# Surrogate-model predictions for real and hypothetical materials (not first-principles results)

When Ti2NiB2 (Cmmm, orthorhombic) is calculated with ML-r²SCAN, quasi-harmonic to first order, the r²SCAN orientation-averaged coefficient of linear thermal expansion at 300 K is 7.3 ppm/°C.
When PdPt2Al2 (P4/mbm, tetragonal) is calculated with ML-r2SCAN, the average linear thermal expansion coefficient at 300 K is 11.0 ppm/°C.